# Machine-learning estimates for materials that may not exist

ML-r2SCAN run on TiNbFeRu (space group P4mm) finished: reflectance (550 nm) = 56.2 %
ML-r2SCAN run on Pd5In2 (space group Ibam) finished: reflectance (550 nm) = 59.7 %
ML-r2SCAN run on Ba2MgZn6 (space group P-3m1) finished: reflectance (550 nm) = 65.5 %
ML-r2SCAN run on Cu3Rh3Se8 (space group R-3m) finished: reflectance (550 nm) = 45.4 %
ML-r2SCAN run on WV3Ge2 (space group P63/mmc) finished: reflectance (550 nm) = 54.9 %
ML-r2SCAN run on YSc2Pd4Ga (space group R-3m) finished: reflectance (550 nm) = 44.5 %
ML-r2SCAN run on O2Pd2Zn7 (space group Imm2) finished: reflectance (550 nm) = 47.5 %
ML-r2SCAN run on Cu2Ag9Ge8Pd3 (space group R-3m) finished: reflectance (550 nm) = 66.7 %
ML-r2SCAN run on La3Co2(ReN)2N (space group I4/mmm) finished: reflectance (550 nm) = 46.2 %
ML-r2SCAN run on YScMg14 (space group Cm) finished: reflectance (550 nm) = 75.3 %
ML-r2SCAN run on LaTi2Bi2Mo10IrRu (space group P4/nmm) finished: reflectance (550 nm) = 58.8 %
ML-r2SCAN run on Ba6Sr2Mg (space group C2/m) finished: reflectance (550 nm) = 56.2 %